Surrogate-model predictions

When Te substituting for Si paired with the Pd-on-Si substitution at nearest-neighbour distance in 4H-SiC in P63mc is calculated with estimated HSE06, the binding energy when E_F lies at the valence band's top is -0.14 eV.